Machine-learning estimates, not calculations

| Compound | Functional | Remark | Ideal work of separation [J/m²] |
|---|---|---|---|
| P63/mmc MnAs(10-10) on P63/mmc Nb2AlC(0001) | estimated r2SCAN+rVV10 | - | 3.16 |
| I41/a BaAu2O4(110) on Cmc21 Al4CO4(110) | estimated r2SCAN+rVV10 | - | 1.19 |
| tetragonal V5Si3(101) grown on hexagonal Ru(0001) | estimated r2SCAN+rVV10 | - | 5.4 |
| film of La(001) on Zr-terminated ZrB2(0001) | estimated r2SCAN+rVV10 | this method has passed no lab check, and failed one on pairs that react | 2.49 |
| orthorhombic Y4C5(100) grown on orthorhombic HfGeTe4(010) | estimated r2SCAN+rVV10 | this method failed a lab check: work of separation | 1.02 |
| hexagonal Ti2AlC(0001) grown on hexagonal ThIr5(11-21) | estimated r2SCAN+rVV10 | - | 5.43 |
| cubic Rb2Se(110) grown on tetragonal ZnF2(100) | estimated r2SCAN+rVV10 | - | 0.82 |
| tetragonal GeO2(110) grown on cubic PbS(100) | estimated r2SCAN+rVV10 | - | 0.49 |